Within ML-r2SCAN meta-GGA, orthorhombic CsAl(BH4)4 in Fddd, No. 70 is found to have a cohesive energy per atom of 3.22 eV/atom.
Within ML-r2SCAN+U shifted to the HSE06 gap, triclinic Ni3(PO4)2 in P-1, No. 2 is found to have a double refraction for 589 nm light of 0.059.
In4W3Ru in Pmmm was studied in ML-r2SCAN meta-GGA, where its CIELAB lightness L* equals 77.8.
Within ML-r2SCAN meta-GGA, orthorhombic Pd31Se6 in Cmm2, No. 35 is found to have a B/G ratio of 4.62.
triclinic LiCoP2O7 in P1, No. 1 was studied in ML-HSE06 hybrid DFT, where its α_e equals 12.9 Å³ per formula unit.
monoclinic BeCu7Pd2Rh2 in Cm, No. 8 was studied in ML-r2SCAN meta-GGA, where its negative of the ratio of the real to the imaginary part of the permittivity at 633 nm equals 0.43.
Sc18WMo2O36 in P-3 was studied in ML-r2SCAN meta-GGA, where its electron eff. mass (ab plane) equals 13.6 m₀.
Within ML-r2SCAN meta-GGA, orthorhombic BaLi4La4Pb3S12 in Amm2, No. 38 is found to have an electronic band gap at the r2SCAN level without SOC of 2.04 eV.
Cr7InAl2 in I4/mmm was studied in ML-r2SCAN meta-GGA, where its imaginary part of the interband dielectric function at 5 eV equals 8.9.
Ca3GeO5 in P63mc (at 300 K) was studied in ML-r2SCAN meta-GGA, where its coherence contribution to lattice thermal conductivity in percent equals 13.3.
Rh8GaP2 in P-1 was studied in ML-r2SCAN meta-GGA, where its lowest plasma frequency ω_p equals 2.45 eV.
Within ML-r2SCAN+rVV10, monoclinic CsK2Sc15Se24 in C2/m, No. 12 is found to have a largest frequency gap in the phonon band structure of 3 cm⁻¹.
Within ML-r2SCAN meta-GGA, Ba4Ca3Sn in I4mm is found to have a R(450 nm) of 42.8 %.
Pnma SrZnO2(001) on P63/mmc CaIn2P2(0001), fit 2 was studied in ML-r2SCAN+rVV10 with HSE06 band edges, where its E_c(SrZnO2) - E_c(CaIn2P2) equals -0.18 eV.
orthorhombic CaZn2AsP in Cmmm, No. 65 was studied in ML-r2SCAN meta-GGA, where its phonon band centre equals 168 cm⁻¹.
orthorhombic ZnS2NiO6 in Pnnm, No. 58 was studied in ML-r2SCAN+U shifted to the HSE06 gap, where its optical constant n at 589 nm equals 1.84.
Within ML-r2SCAN meta-GGA, Ba3RhAs3 in P63/mmc is found to have a ρλ product along the best axis of 20.0 ×10⁻¹⁶ Ω m².
Within ML-r2SCAN+rVV10 and r2SCAN, triclinic CdAl2Se4 in P1, No. 1 is found to have an α_h of 1.58.
Within ML-r2SCAN meta-GGA, cubic BaCa3O4 in Pm-3m, No. 221 is found to have an α_e of 13.7 Å³ per formula unit.
monoclinic MgMn2Fe2Ge in P2/m, No. 10 was studied in ML-r2SCAN meta-GGA, where its interband ε_2 averaged over 800–2500 nm equals 39.5.
Within ML-HSEsol, rhombohedral Ca2AsI in R-3m, No. 166 is found to have a total magnetic moment per atom of 0.000 μB per atom.
Within ML-r2SCAN+rVV10 and r2SCAN, orthorhombic Ba2LaGaS5 in Cmc21, No. 36 is found to have a stabilisation energy of the electron polaron of 49 meV.
tetragonal ordered Zr0.5Ti0.5Al3 in P4/mmm, No. 123 was studied in ML-r2SCAN meta-GGA, where its ρλ product along the best axis equals 12.6 ×10⁻¹⁶ Ω m².
Within ML-r2SCAN+rVV10, Ba2Y3Cu2SbTe9 in C2 is found to have a bulk modulus of elasticity of 36 GPa.